ML-r²SCAN+rVV10 gives the (110) surface of C14H15NO2S2 (P2_1) a γ_surf of 0.10 J/m².
ML-r²SCAN+U gives the (011) surface of HFeMo2O7 (P-1) a γ_surf of 0.35 J/m².
ML-r2SCAN meta-GGA gives the (100) surface of La3CoSi2 (Pnma) a γ_surf of 0.91 J/m².
ML-r2SCAN meta-GGA predicts that the (10-11) surface of Ir3MgCu (R3m) has a γ_surf of 2.07 J/m².
ML-r2SCAN meta-GGA gives the (10-11) surface of BaPt3Al2 (P6/mmm) a γ_surf of 1.22 J/m².
ML-r2SCAN meta-GGA gives the (100) surface of RbH3P2O6 (P-1) a γ_surf of 0.20 J/m².
ML-r2SCAN meta-GGA gives the (211) surface of Co3Ir (Pm-3m) a γ_surf of 2.55 J/m².
ML-r2SCAN meta-GGA predicts that the (010) surface of Pt2O3 (Ama2) has a γ_surf of 1.18 J/m².
ML-r2SCAN meta-GGA predicts that the (100) surface of Sr3Ti2O7 (P4/mmm) has a γ_surf of 1.14 J/m².
ML-r2SCAN meta-GGA gives the (0001) surface of PtI2 (platinum diiodide) (R-3) a γ_surf of 0.04 J/m².
ML-r²SCAN+rVV10 gives the (10-1) surface of KHoP4O12 (C2/c) a γ_surf of 0.67 J/m².
ML-r2SCAN meta-GGA gives the (001) surface of Ca4ZrN4 (C2/c) a γ_surf of 1.07 J/m².